Estimates, from a fitted model

Columns: ML-estimated relative permittivity; ML-estimated formation enthalpy [eV/atom]; ML-estimated band gap [eV]; ML-estimated Debye temperature [kelvin]; ML-estimated highest phonon frequency [cm⁻¹]
Ba₄HoNbO₁₄Ti₃ 51 -3.4 3.45 439 820
MoSe₂O₆ (space group P4₂/mnm, no. 136) 16 -1.3 2.92 287 970
Al₀.₉₇Ga₀.₀₃P 10 -0.80 2.50 526 450
Ba₆Eu₀.₄Yb₁.₆Ti₄O₁₇ 35 -3.5 3.59 404 770
Be₀.₇Mg₀.₃O (space group Fm-3m, no. 225) 9 -3.1 9.02 1046 860
NiCo₄CrP₄O₁₈ 7.9 -2.0 2.50 511 1200
NiSr₂Si₂O₇ 8 -3.0 4.99 491 1000
MoNd₂S₂O₁₀ (space group P-1, no. 2) 13 -2.4 3.29 346 1200
Aurivillius-phase Bi₂Nb₂BaO₉ 270 -2.4 3.23 355 820
MgGe₂O₅ 10 -2.3 5.11 615 880
NbEuCa₂S₆ 19 -1.9 1.27 292 400
Yb₃PO₆ 13 -3.5 3.20 380 860
Sm2CoO4 23 -3.0 2.87 387 640
CrTeIrO₆ 13 -1.4 1.59 472 830
TaNa₃Se₄ 10 -1.1 2.51 160 280
Ti₃Ba₄O₁₀ 51 -3.4 3.43 386 700